# Surrogate-model predictions for materials that may not exist

1. Hf2Ni contact to Si(111): ML-r2SCAN with HSE06 band edges (remark: this method failed a lab check) Schottky barrier to the conduction band 0.4 eV
2. ScIr2 contact to SiGe(001): ML-r2SCAN with HSE06 band edges (remark: this method failed a lab check) Schottky barrier to the conduction band 0.6 eV
3. V2C contact to c-BN(110): ML-r2SCAN with HSE06 band edges (remark: this method failed a lab check) Schottky barrier to the conduction band 3.0 eV
4. Pt3In on c-BN(110): ML-r2SCAN with HSE06 band edges (remark: this method failed a lab check) Schottky barrier to the conduction band 2.8 eV
5. CoSi contact to AlGaN2(0001): ML-r2SCAN with HSE06 band edges (remark: this method failed a lab check) Schottky barrier to the conduction band 1.7 eV
6. YSe contact to c-BN(001): ML-r2SCAN with HSE06 band edges (remark: this method failed a lab check) Schottky barrier to the conduction band 3.3 eV
7. Mo2C on ZnO(000-1): ML-r2SCAN with HSE06 band edges (remark: this method failed a lab check) Schottky barrier to the conduction band 0.2 eV
8. Y5Sn3 contact to ZnO(000-1): ML-r2SCAN with HSE06 band edges (remark: this method failed a lab check) Schottky barrier to the conduction band 0.0 eV
9. Cr3Ge contact to InGaP2(001): ML-r2SCAN with HSE06 band edges (remark: this method failed a lab check) Schottky barrier to the conduction band 0.8 eV
10. Sc3RuC4 contact to β-Ga2O3(010): ML-r2SCAN with HSE06 band edges (remark: this method failed a lab check) Schottky barrier to the conduction band 0.1 eV
11. Mg2Y contact to AlN(000-1): ML-r2SCAN with HSE06 band edges (remark: this method failed a lab check) Schottky barrier to the conduction band 1.8 eV
12. Zr2Pd contact to 4H-SiC(000-1): ML-r2SCAN with HSE06 band edges (remark: this method failed a lab check) Schottky barrier to the conduction band 1.2 eV
13. ErAu2 contact to 3C-SiC(001): ML-r2SCAN with HSE06 band edges (remark: this method failed a lab check; 4f levels left out) Schottky barrier to the conduction band 0.5 eV
14. Mg2Y contact to AlSb(001): ML-r2SCAN with HSE06 band edges (remark: this method failed a lab check) Schottky barrier to the conduction band 0.6 eV
15. LaRh3 contact to CdZnTe2(001): ML-r2SCAN with HSE06 band edges (remark: this method failed a lab check) Schottky barrier to the conduction band 0.3 eV
16. La3Se4 contact to F-terminated diamond(111): ML-r2SCAN with HSE06 band edges (remark: this method failed a lab check) Schottky barrier to the conduction band 0.4 eV
17. ZrAl3 on Ge(111): ML-r2SCAN with HSE06 band edges (remark: this method failed a lab check) Schottky barrier to the conduction band 0.5 eV
18. Ca2N contact to diamond(110): ML-r2SCAN with HSE06 band edges (remark: this method failed a lab check) Schottky barrier to the conduction band 3.8 eV
19. Zr2Si contact to SiGe(110): ML-r2SCAN with HSE06 band edges (remark: this method failed a lab check) Schottky barrier to the conduction band 0.6 eV
20. NbZn3 contact to diamond(111): ML-r2SCAN with HSE06 band edges (remark: this method failed a lab check) Schottky barrier to the conduction band 4.1 eV
21. VIr3 contact to Ga2AsP(001): ML-r2SCAN with HSE06 band edges (remark: this method failed a lab check) Schottky barrier to the conduction band 1.0 eV
22. Y2In on Si(110), with segregated Ga: ML-r2SCAN with HSE06 band edges (remark: this method failed a lab check) Schottky barrier to the conduction band 0.4 eV
23. MgGa2 contact to N-terminated diamond(001): ML-r2SCAN with HSE06 band edges (remark: this method failed a lab check) Schottky barrier to the conduction band 3.4 eV
24. Zr contact to β-Ga2O3(001): ML-r2SCAN with HSE06 band edges (remark: this method failed a lab check) Schottky barrier to the conduction band 0.0 eV
25. CoSn2 contact to InGaP2(110): ML-r2SCAN with HSE06 band edges (remark: this method failed a lab check) Schottky barrier to the conduction band 0.9 eV
26. VNi3 on AlGaN2(000-1): ML-r2SCAN with HSE06 band edges (remark: this method failed a lab check) Schottky barrier to the conduction band 2.0 eV
27. SrGe contact to SiGe(110): ML-r2SCAN with HSE06 band edges (remark: this method failed a lab check) Schottky barrier to the conduction band 0.7 eV
28. Ti2Ga contact to InAs(001): ML-r2SCAN with HSE06 band edges (remark: this method failed a lab check) Schottky barrier to the conduction band -0.4 eV
29. RhSn2 contact to β-Ga2O3(001): ML-r2SCAN with HSE06 band edges (remark: this method failed a lab check) Schottky barrier to the conduction band 0.9 eV
30. Hf2Cu contact to Si(001), with segregated La: ML-r2SCAN with HSE06 band edges (remark: this method failed a lab check) Schottky barrier to the conduction band 0.2 eV
31. YGa6 contact to 3C-SiC(110): ML-r2SCAN with HSE06 band edges (remark: this method failed a lab check) Schottky barrier to the conduction band 0.7 eV
32. RhSi contact to F-terminated diamond(110): ML-r2SCAN with HSE06 band edges (remark: this method failed a lab check) Schottky barrier to the conduction band 1.0 eV